compound & space group & functional & hole mass [m_e] \\
\hline
HgMg$_{2}$O$_{2}$I$_{2}$ & #12 & ML-r²SCAN+rVV10 & 1.00 \\
Nb$_{2}$CsSbP$_{2}$S$_{14}$ & #123 & ML-r²SCAN+rVV10 & 4.6 \\